Formula & Space group & System & Functional & Energy required to interchange two atoms on nearby lattice sites [eV] \\
\hline
hexagonal SrLa$_{2}$Ru & #194 & Sr and Ru on each other's sites, charge: 0 & ML-r2SCAN & 2.90 \\
CoOF & R-3m & F and O on each other's sites, charge: 0 & ML-r2SCAN & 1.05 \\
monoclinic ThWO$_{4}$ & #14 & Th and W on each other's sites, charge: 0 & ML-r2SCAN & 2.86 \\
monoclinic KNb$_{3}$O$_{8}$ & #14 & K and Nb on each other's sites, charge: 0 & ML-r2SCAN & 3.79 \\
tetragonal YHf$_{2}$Se & #123 & Hf and Y on each other's sites, charge: 0 & ML-r2SCAN & 0.66 \\
monoclinic ZnPtSeO$_{6}$ & #8 & Zn and Se on each other's sites, charge: 0 & ML-r2SCAN & 2.11 \\
orthorhombic LaAsS & #62 & As and S on each other's sites, charge: 0 & ML-r2SCAN+rVV10 & 2.16 \\
orthorhombic Sr$_{2}$FeWO$_{6}$ & #71 & Fe and W on each other's sites, charge: 0 & ML-r2SCAN+U & 1.89 \\
tetragonal SrAu$_{2}$S$_{2}$ & #141 & Sr and Au on each other's sites, charge: 0 & ML-r2SCAN & 1.74 \\
monoclinic MoRh$_{2}$ & #11 & Mo and Rh on each other's sites, charge: 0 & ML-r2SCAN+rVV10 & 0.98 \\
HfTiGe & P4/nmm & Hf and Ti on each other's sites, charge: 0 & ML-r2SCAN & 0.82 \\
monoclinic Ta$_{2}$Ti$_{4}$H$_{2}$W$_{6}$C$_{7}$ & #11 & W and Ti on each other's sites, charge: 0 & ML-r2SCAN & 0.05 \\
WIr2 & I4/mmm & Ir and W on each other's sites, charge: 0 & ML-r2SCAN & 1.54 \\
cubic Al$_{8}$BiAs$_{7}$ & #216 & As and Bi on each other's sites, charge: 0 & ML-r2SCAN & -0.42 \\
monoclinic Pd$_{2}$Cu$_{2}$Au$_{3}$ & #12 & Cu and Pd on each other's sites, charge: 0 & ML-r2SCAN & 0.04 \\
trigonal BaMg$_{2}$N$_{2}$ & #164 & Mg and Ba on each other's sites, charge: 0 & ML-r2SCAN & 2.55 \\
orthorhombic MgCoSi$_{3}$ & #65 & Co and Si on each other's sites, charge: 0 & ML-r2SCAN & 1.74 \\
tetragonal Y$_{8}$Sn$_{5}$Sb & #82 & Sb and Sn on each other's sites, charge: 0 & ML-r2SCAN & 0.22 \\
Cr3Ge5 & Cmmm & Cr and Ge on each other's sites, charge: 0 & ML-r2SCAN & 1.64 \\
Sc2NiPtN & P422 & single Ni ↔ Pt site swap, charge: 0 & ML-r2SCAN & 1.22 \\
monoclinic Sr$_{2}$AuSbO$_{6}$ & #12 & Au and Sb on each other's sites, charge: 0 & ML-r2SCAN+U & 2.47 \\
MgTiO3 & R3c & Ti and Mg on each other's sites, charge: 0 & ML-r2SCAN & 0.99 \\
orthorhombic Fe$_{2}$PdSb$_{6}$ & #26 & Pd and Sb on each other's sites, charge: 0 & ML-r2SCAN & 2.14 \\
Y3Sc2B5Rh15 & P-3m1 & Rh and Y on each other's sites, charge: 0 & ML-r2SCAN & 3.20 \\